ML-r2SCAN+rVV10 gives Al3RhO6 in R-3, no. 148 an E_f of -2.7 eV/atom.

ML-r2SCAN+rVV10 gives Sc3AsTe4 in Pm-3m, no. 221 an E_f of -1.2 eV/atom.

ML-r²SCAN gives Ba2Ni2Ga3 in C2/m an E_f of -0.4 eV/atom.

ML-r²SCAN predicts that ScCo4Si6 in Pn-3m, no. 224 has an E_f of -0.5 eV/atom.

ML-r²SCAN gives Ta4Nb13Si3Au2 in P-1, no. 2 an E_f of -0.3 eV/atom.

ML-r2SCAN+U+rVV10 predicts that cobalt arsenate in P21/c, no. 14 has an E_f of -1.4 eV/atom.

ML-HSE06 gives Sr7NiAl12O24Se2 in R3m, no. 160 an E_f of -3.0 eV/atom.

ML-r2SCAN+rVV10 gives Sc21Sn6Sb7 in R3, no. 146 an E_f of -0.9 eV/atom.